Machine-learning estimates, not calculations

With ML-estimated r2SCAN+rVV10, we obtain for a Pd(111)/Ca₂Ta₂O₇(100) junction (remark: this method failed a lab check: work of separation) an ideal work of separation of 0.96 J/m^2.
Calculations on a hexagonal Co(0001)/TbNiSb(110) junction with ML-estimated r2SCAN+rVV10 (remark: this method failed a lab check: work of separation) yield an ideal work of separation of 2.79 J/m^2.
With ML-estimated r2SCAN+rVV10, we obtain for a TiAlN₂(001) [rock salt (100)]/AlAs(110) junction (remark: this method failed a lab check: work of separation) an ideal work of separation of 1.22 J/m^2.
With ML-estimated r2SCAN+rVV10, we obtain for Ga(010) on a ZrN(110) substrate (remark: this method has passed no lab check, and failed one on pairs that react) an ideal work of separation of 2.43 J/m^2.